Properties predicted by machine learning for materials that may not exist (not calculations).

Within ML-r2SCAN+rVV10, orthorhombic ordered InBr$_{0.5}$Cl$_{0.5}$ in Pmc2$_{1}$ is found to have an elastic shear modulus of 7.9 GPa.

Within ML-r2SCAN+rVV10 with HSE06 band edges, the Lu$_{2}$O$_{3}$ (110)/BaF$_{2}$ (111) heterojunction is found to have a valence-band offset (Lu$_{2}$O$_{3}$ minus BaF$_{2}$) of 3.20 eV.

Within ML-DFT (r2SCAN), a single iron impurity atom in tetragonal Ge in I4$_{1}$/amd is found to have an enthalpy of dissolution of the solute from its elemental form of 1.11 eV.

rhombohedral In$_{2}$FeCo$_{3}$ in R$\bar{3}$m was studied in ML-DFT (r2SCAN), where its incompressibility equals 130 GPa.